Estimates, from a fitted model

Assume the ML-estimated highest optical phonon frequency of RbCdCS$_{3}$F is 1200 cm⁻¹.